ML estimates:

When rhombohedral zinc nickel molybdenum oxide (Zn2Ni6Mo4O13) in R-3m is calculated with ML-r2SCAN+rVV10, the modulus of rigidity (G) is 71 GPa.